# Predictions of a model fitted to DFT for possibly hypothetical materials (not simulated directly)

cubic Cs2RbRhF6 [#225] was studied in ML-r2SCAN, where its static dielectric constant equals 6.22.

Within ML-r2SCAN, monoclinic CaZr2ZnBi4O12 [#11] is found to have a predicted electronic band gap of 2.76 eV.

Within ML-r2SCAN+rVV10, monoclinic Ba2CaB2S6 [#12] is found to have an incompressibility of 41.9 GPa.

Within ML-r2SCAN, monoclinic La6Si2C [#14] is found to have a ħω_p of 1.26 eV.

a film of a-Al0.8Ge0.2Te1.16P0.29 on GaN was studied in ML-r2SCAN with hybrid band edges (remark: a learned potential made the glass; this method failed a lab check), where its conduction-edge offset (barrier for electrons) equals 1.17 eV.

Within ML-r2SCAN, the (100) surface of Mg(OH)F [Pnma] is found to have a surface energy σ of 0.63 J/m^2.

Within ML-r2SCAN, triclinic Nb2OTe4Cl10 [#2] (temperature: 300) is found to have an isotopically pure average lattice thermal conductivity at room temperature (r2SCAN, BTE) of 0.68 W m⁻¹ K⁻¹.

Within ML-r2SCAN, triclinic TaTi4Nb3AlCr3 [#2] is found to have a ħω_p of 2.34 eV.